queitite (Pb4Zn2Si3O11(SO4)) by ML-r2SCAN shifted to the HSE06 gap+SOC -> refractive index at long wavelengths 1.90
Cs5Sn4H9 (space group P6_3/mmc, No. 194) by ML-r2SCAN shifted to the HSE06 gap -> refractive index at long wavelengths 2.21
Ce3As2N2 (space group C2/m, No. 12) by ML-r2SCAN shifted to the HSE06 gap -> refractive index at long wavelengths 4.30
Ca2GeB2O7 (space group P-42_1m, No. 113) by ML-r2SCAN shifted to the HSE06 gap -> refractive index at long wavelengths 1.73